Rough figures, taken from calculations and perturbed at random

{"compound": "HfSiO4", "space_group": "I41/amd", "system": "B on Si's site next to Si on Hf's site", "method": "approximate hybrid DFT (HSE06)", "complex binding energy for (B_Si-Si_Hf)³⁻ formed from B_Si¹⁻ + Si_Hf²⁻ (positive means attraction) [eV]": -0.32}